Machine-learning estimates (not simulated directly).

We ran ML-DFT (r2SCAN) on Pd2As (space group No. 62) and found that its mean linear thermal expansion at 300 K is 14.4 ppm/K. We ran ML-r2SCAN+rVV10 on Zn4TeBr6 (space group No. 55) and found that its formation energy is -0.87 eV/atom.